Estimates for ideal, clean interfaces

fluorite-type NiSi₂(111)/tetragonal Nb₄O₅(201) interface by ML-estimated r2SCAN+rVV10 -> W_sep 1.75 J/m²
β′-TaRu(110)/orthorhombic CoGe₂(110) interface by ML-estimated r2SCAN+rVV10 -> W_sep 4.25 J/m²
CrB-type YSi(010)–Pd(111) interface by ML-estimated r2SCAN+rVV10 (remark: this method has passed no lab check, and failed one on pairs that react) -> W_sep 3.59 J/m²
monoclinic ZrSe₃(001)/rhombohedral KPrO₂(101̄4) interface by ML-estimated r2SCAN+rVV10 -> W_sep 0.58 J/m²
NaCl-type ThGe(100)/bcc Li(111) interface by ML-estimated r2SCAN+rVV10 -> W_sep 1.38 J/m²
Pm-3m NdZn(110) on Fm-3m ScS(100) by ML-estimated r2SCAN+rVV10 -> W_sep 1.23 J/m²
cubic ZrRu(100)/trigonal NiTe₂(0001) interface by ML-estimated r2SCAN+rVV10 -> W_sep 2.78 J/m²
orthorhombic Mo₂C(010)/monoclinic TaSb₂(101̄) interface by ML-estimated r2SCAN+rVV10 -> W_sep 2.27 J/m²
hexagonal Mg(0001)/cubic antiperovskite Ca₃PN(110) interface by ML-estimated r2SCAN+rVV10 (remark: this method failed a lab check: work of separation) -> W_sep 0.71 J/m²
hexagonal VB₂(101̄2)/zircon-type HfSiO₄(110) interface by ML-estimated r2SCAN+rVV10 (remark: this method failed a lab check: work of separation) -> W_sep 1.16 J/m²
orthorhombic Ag₂BaSnSe₄(010)/hexagonal LaSeF(0001) interface by ML-estimated r2SCAN+rVV10 -> W_sep 0.64 J/m²
bcc Nb(110)/orthorhombic ZnSiN₂(010) interface by ML-estimated r2SCAN+rVV10 (remark: this method failed a lab check: work of separation) -> W_sep 3.05 J/m²
α-Pt₂Si(100)/tetragonal Cr₅B₃(001) interface by ML-estimated r2SCAN+rVV10 -> W_sep 4.63 J/m²
niobium monoxide-type NbO(110)–CoAl(110) interface by ML-estimated r2SCAN+rVV10 (remark: this method has passed no lab check, and failed one on pairs that react) -> W_sep 2.93 J/m²
Pm-3m TmIn3(100) on Immm K2PtS2(001) by ML-estimated r2SCAN+rVV10 (remark: this method failed a lab check: work of separation) -> W_sep 0.43 J/m²
RuAl(110) on PtCoO2(01−12) (delafossite structure) by ML-estimated r2SCAN+rVV10 (remark: this method has passed no lab check, and failed one on pairs that react) -> W_sep 3 J/m²